Machine-learning estimates, not calculations

Formula, System, Theory, Remark, Result
fluorite CaF2, interstitial Cu beside Sc on the Ca site, ML-predicted HSE06, shallow levels aren't counted, +3/+2 level below the conduction band minimum 6.65 eV
rutile SnO2, N on the O sublattice directly beside one N atom in place of a host O atom, ML-estimated HSE06, shallow levels aren't counted, +3/+2 level below the conduction band minimum 1.44 eV
β-Ga2O3, C on O's site next to interstitial Be, ML-predicted HSE06, shallow levels aren't counted, +6/+2 thermodynamic level below the CBM 2.45 eV
diamond (C), nearest-neighbor pair of a C_i interstitial and Na substituting for C, ML-HSE06, shallow levels aren't counted, transition level below conduction band (+2/+1) 4.48 eV